Estimates for ideal, clean interfaces

Calculations on Zr (0001) on top of V-terminated V2AlC (0001) with ML-estimated r²SCAN+rVV10 (remark: this method has passed no lab check, and failed one on pairs that react) yield a work of separation W_sep of 4.36 J/m².